pretty sure the ML-estimated C12 of CaKBr3 is 13.9 GPa
Cd9B2C4Br8    ML-estimated thermal conductivity    2.8 W/(m K)
One useful number: Mn3GeAs2S8 has an ML-estimated band gap of 2.23 electron-volts.
Si2S3 shows an ML-estimated band gap of around 3.1 eV.
SrK2GeS4 has an ML-estimated bandgap that is 3.92 eV.
ML-estimated bulk modulus of Mg2NaBBr2O3 at 300 K: 38.4 GPa
entry: Tl3SbSe4 | ML-estimated compression modulus | 13.0 GPa
In6RbH2AsO13 has an ML-estimated Knoop hardness of approximately 5.0 GPa.